Machine-learning estimates, not calculations

Fm-3m Pd(111) on P21/m Pt6Si5(001) | ML-r2SCAN+rVV10 | ideal work of separation (W_sep): 4.3 J/m²
Fd-3m LiGa(111)/Pmn21 Ag3AsS4(010) | ML-r2SCAN+rVV10 (remark: this method failed a lab check: work of separation) | ideal work of separation (W_sep): 1.5 J/m²
Cmce CoGe2(201) on R-3m NaRhO2(0001) | ML-r2SCAN+rVV10 (remark: this method failed a lab check: work of separation) | ideal work of separation (W_sep): 0.9 J/m²
Nb(110) on W2C(111) (ζ-Fe2N structure) | ML-r2SCAN+rVV10 (remark: this method has passed no lab check, and failed one on pairs that react) | separation work: 4.3 J/m²
Pm-3m HfRu(110)/Fd-3m Si(100) | ML-r2SCAN+rVV10 (remark: this method failed a lab check: work of separation) | ideal work of separation (W_sep): 3.2 J/m²
Fm-3m ScSe(100)/I4/mmm MoSi2(001) | ML-r2SCAN+rVV10 | ideal work of separation (W_sep): 1.9 J/m²
P63/m Si3N4(0001)/P-3m1 SnS2(0001) | ML-r2SCAN+rVV10 | ideal work of separation (W_sep): 0.4 J/m²
C2/m Nb6C5(110) on Fm-3m AcH2(111) | ML-r2SCAN+rVV10 | ideal work of separation (W_sep): 2.2 J/m²
Fm-3m Ca(111)/P63/mmc Hf2S(10-12) | ML-r2SCAN+rVV10 | ideal work of separation (W_sep): 1.8 J/m²
I4/m Hf5Te4(110) on Pm-3m Cu3Au(100) | ML-r2SCAN+rVV10 | ideal work of separation (W_sep): 1.8 J/m²
I-42m V3S(110)/P6/mmm TiB2(10-12) | ML-r2SCAN+rVV10 | ideal work of separation (W_sep): 4.2 J/m²
I4/mmm TaNi2(110)/Fm-3m KF(100) | ML-r2SCAN+rVV10 (remark: this method failed a lab check: work of separation) | ideal work of separation (W_sep): 0.8 J/m²
P6/mmm VB2(10-12)/Pmn21 AgCd2GaS4(100) | ML-r2SCAN+rVV10 (remark: this method failed a lab check: work of separation) | ideal work of separation (W_sep): 2.1 J/m²
P63/mmc Tl(10-10)/Im-3m Li(110) | ML-r2SCAN+rVV10 | ideal work of separation (W_sep): 1.2 J/m²
P-3m1 Mg3Sb2(0001)/P-3m1 Ge2As2Te5(0001) | ML-r2SCAN+rVV10 | ideal work of separation (W_sep): 0.4 J/m²
P63mc CdSe(10-10)/Pnma SrCaSi(001) | ML-r2SCAN+rVV10 | ideal work of separation (W_sep): 1.2 J/m²
P4/mmm FePt(101) on Cmcm FeAl6(111) | ML-r2SCAN+rVV10 | ideal work of separation (W_sep): 3.6 J/m²
P63/mmc PdTe(10-10)/Fm-3m GeTe(110) | ML-r2SCAN+rVV10 (remark: this method failed a lab check: work of separation) | ideal work of separation (W_sep): 0.8 J/m²
Pm-3m HoMg(100) on P42/nmc HfO2(001) | ML-r2SCAN+rVV10 (remark: this method failed a lab check: work of separation) | ideal work of separation (W_sep): 2 J/m²
Cmc21 MoP2(111)/P-6m2 GaSe(0001) | ML-r2SCAN+rVV10 (remark: this method failed a lab check: work of separation) | ideal work of separation (W_sep): 0.3 J/m²
Fm-3m Al(110)/P6/mmm YSi2(11-20) | ML-r2SCAN+rVV10 | ideal work of separation (W_sep): 1.4 J/m²
Fm-3m Pb(110)/I4/mmm Sr4P2O(101) | ML-r2SCAN+rVV10 (remark: this method failed a lab check: work of separation) | ideal work of separation (W_sep): 0.9 J/m²
P21/m HfTe3(001)/P21/c As2S3(010) | ML-r2SCAN+rVV10 (remark: this method failed a lab check: work of separation) | ideal work of separation (W_sep): 0.2 J/m²
C2/m TaSb2(001) on P-31m SrSb2O6(10-11) | ML-r2SCAN+rVV10 (remark: this method failed a lab check: work of separation) | ideal work of separation (W_sep): 3.1 J/m²